Formula & Method & Remark & Formation energy E_f [eV atom⁻¹] \\
\hline
melt-quenched amorphous Ta₀.₆₂La₀.₃₈O₂.₁₂ & ML-r2SCAN+rVV10 & a learned potential made the glass & -3.4 \\
amorphous Sn49Ga40Zn11 oxide & ML-r2SCAN+rVV10 & a learned potential made the glass & -1.8 \\
melt-quenched amorphous BOxNy (N/(N+O) = 0.3) & ML-r2SCAN+rVV10 & a learned potential made the glass & -2.0 \\
melt-quenched amorphous Hf₄₈Si₅₂ (mass density 1.514 g cm⁻³) & ML-r2SCAN+rVV10 & a learned potential made the glass & -0.4 \\
melt-quenched amorphous Ge₄S₁₁Sb₁₉Te₆₆ & ML-r2SCAN+rVV10 & a learned potential made the glass & 0.0 \\
amorphous Ag41Si21Se32Te6 & ML-r2SCAN+rVV10 & a learned potential made the glass & -0.1 \\
amorphous Al46Mo35Y19 oxide & ML-r2SCAN+rVV10 & a learned potential made the glass & -3.0 \\
melt-quenched amorphous Si₀.₇₃C₀.₂₇ (mass density 2.301 g cm⁻³) & ML-r2SCAN+rVV10 & a learned potential made the glass & 0.3 \\